Machine-learning estimates for real and hypothetical materials.

Formula  Method  Remark  Mean coordination number (MCN)
glassy Si–P–N (26 at.% Si, 45 at.% P and 29 at.% N, 3.457 g/cm3)  ML-r²SCAN+rVV10  a learned potential made the glass; the potential biases the coordination  3.8
a-Fe–Co–W–P (52 at.% Fe, 17 at.% Co, 6 at.% W and 25 at.% P)  ML-DFT (r2SCAN)  a learned potential made the glass  11.9
glassy Ge–As–Te–S (16 at.% Ge, 26 at.% As, 26 at.% Te and 32 at.% S)  ML-r²SCAN+rVV10  a learned potential made the glass  2.6
amorphous Sb35Mg37Se28  ML-r²SCAN+rVV10  a learned potential made the glass  4.5
amorphous C64H16Si10B10 at 2.623 g/cm³  ML-r²SCAN+rVV10  a learned potential made the glass; the potential biases the coordination  3.6
amorphous Ge15In4Ga7Te74  ML-r²SCAN+rVV10  a learned potential made the glass  2.7
glassy SiN (atomic ratio Si:N = 74:26, 2.618 g/cm3)  ML-r²SCAN+rVV10  a learned potential made the glass; the potential biases the coordination  3.7
glassy La–Ge–Te (16 at.% La, 11 at.% Ge and 73 at.% Te)  ML-r²SCAN+rVV10  a learned potential made the glass  3.3